Learned estimates of DFT results for real and hypothetical materials.

When v_O in ZrSn2O6 (space group Pbcn) is calculated with ML-DD-RSH-CAM (remark: further charges may be stable), the transition level above valence band (0/-1) is 5.25 eV.
When Cu_Al in Al2O3 (space group C2/m) is calculated with ML-r2SCAN (remark: further charges may be stable), the transition level above valence band (0/-1) is 2.69 eV.
When In_i in InOF (space group P4/nmm) is calculated with ML-r2SCAN with HSE06 band edges (remark: further charges may be stable), the transition level above valence band (0/-1) is 3.44 eV.
We ran ML-DD-RSH-CAM on Al_Si in orthorhombic cordierite Mg2Al4Si5O18 (remark: further charges may be stable) and found that its transition level above valence band (0/-1) is 3.56 eV.
When S vacancy in Al3AsSe2S (space group Cm) is calculated with ML-r2SCAN with HSE06 band edges (remark: further charges may be stable), the transition level above valence band (0/-1) is 1.87 eV.
When Li_Pb in PbSe (space group Fm-3m) is calculated with ML-r2SCAN+rVV10 with HSE06 band edges (remark: further charges may be stable), the transition level above valence band (0/-1) is 0.00 eV.
When N_Se in PtSnSe (space group Pca21) is calculated with ML-r2SCAN with HSE06 band edges (remark: further charges may be stable), the transition level above valence band (0/-1) is 0.49 eV.
When Zn_Mg in MgZnSi2O6 (space group C2/c) is calculated with ML-r2SCAN with HSE06 band edges (remark: further charges may be stable), the transition level above valence band (0/-1) is 5.96 eV.
When In_Hg in In2HgGeSe4 (space group Pmn21) is calculated with ML-DD-RSH-CAM (remark: further charges may be stable), the transition level above valence band (0/-1) is 1.10 eV.
We ran ML-HSE06 on v_Sr in SrLa2Al2O7 (space group I4/mmm) (remark: further charges may be stable) and found that its transition level above valence band (0/-1) is 0.53 eV.
When Cu_i in Bi14Mo5O36 (space group C2) is calculated with ML-HSE06 (remark: further charges may be stable), the transition level above valence band (0/-1) is 3.10 eV.
When N_O in Sr4Sb2O (space group I4/mmm) is calculated with ML-r2SCAN+rVV10 with HSE06 band edges (remark: further charges may be stable), the transition level above valence band (0/-1) is 0.15 eV.
We ran ML-HSE06 on Li_Mg in MgV2O6 (space group C2/m) (remark: further charges may be stable) and found that its transition level above valence band (0/-1) is 0.84 eV.
We ran ML-HSE06 on Zn on Ga's site in Ga7AlO12 (space group P-1) (remark: further charges may be stable) and found that its transition level above valence band (0/-1) is 0.88 eV.
When Li_Ca in CaAl2Sn2O8 (space group P-1) is calculated with ML-DD-RSH-CAM (remark: further charges may be stable), the transition level above valence band (0/-1) is 2.58 eV.
When Au_Cd in MgCdGe2Sb4 (space group I-4) is calculated with ML-HSE06 (remark: further charges may be stable), the transition level above valence band (0/-1) is 0.04 eV.
We ran ML-HSE06 on N on Te's site in Ag2GeTe2S (space group Cmc21) (remark: further charges may be stable) and found that its transition level above valence band (0/-1) is 0.08 eV.
We ran ML-HSE06 on Mn on Tb's site in TbPO4 (space group I41/amd) (remark: further charges may be stable; 4f levels left out) and found that its transition level above valence band (0/-1) is 1.17 eV.
We ran ML-r2SCAN with HSE06 band edges on H_i in Hf3TiO8 (space group P-1) (remark: further charges may be stable) and found that its transition level above valence band (0/-1) is 4.26 eV.
We ran ML-HSE06 on Li on Cd's site in CdGeP2 (space group I-42d) (remark: further charges may be stable) and found that its transition level above valence band (0/-1) is 0.00 eV.
We ran ML-PBE0 on Li_Mg in Ba2MgAlN3 (space group P-1) (remark: further charges may be stable) and found that its transition level above valence band (0/-1) is 0.58 eV.
When Mg_In in Mg13Cd4In2Te18 (space group Pmm2) is calculated with ML-r2SCAN+rVV10 with HSE06 band edges (remark: further charges may be stable), the transition level above valence band (0/-1) is 1.21 eV.
When v_Ga in CdGa2Te4 (space group I-4) is calculated with ML-r2SCAN with HSE06 band edges (remark: further charges may be stable), the transition level above valence band (0/-1) is 0.55 eV.
We ran ML-r2SCAN with HSE06 band edges on N_Te in BeTe (space group P63mc) (remark: further charges may be stable) and found that its transition level above valence band (0/-1) is 0.10 eV.
When F_i in ScOF (space group P21/c) is calculated with ML-HSE06 (remark: further charges may be stable), the transition level above valence band (0/-1) is 1.24 eV.
When As_Se in Bi4PoTe4Se (space group P2/m) is calculated with ML-HSE06 (remark: further charges may be stable), the transition level above valence band (0/-1) is 0.00 eV.
We ran ML-HSE06 on N on Se's site in Cu2Al2Te3Se (space group C2) (remark: further charges may be stable) and found that its transition level above valence band (0/-1) is 0.03 eV.
We ran ML-HSE06 on Se_Mo in MoSeS (space group P-6m2) (remark: further charges may be stable) and found that its transition level above valence band (0/-1) is 0.83 eV.
We ran ML-r2SCAN with HSE06 band edges on Al_Ge in Ge5Be11 (space group P1) (remark: further charges may be stable) and found that its transition level above valence band (0/-1) is 0.03 eV.
When C_Sb in Al8SbAs7 (space group F-43m) is calculated with ML-HSE06 (remark: further charges may be stable), the transition level above valence band (0/-1) is 0.08 eV.
When C_As in MgSiAs2 (space group I-42d) is calculated with ML-r2SCAN with HSE06 band edges (remark: further charges may be stable), the transition level above valence band (0/-1) is 0.08 eV.
When Pt_S in Ba6Ra2Se3SO4 (space group P1) is calculated with ML-HSE06 (remark: further charges may be stable), the transition level above valence band (0/-1) is 2.02 eV.